A fitted model's guesses for real and hypothetical materials (not first-principles results):

## TlAgK2F6 (space group P-1)
ML-r²SCAN shifted to the HSE06 gap results
birefringence Δn at long wavelengths: 0.0189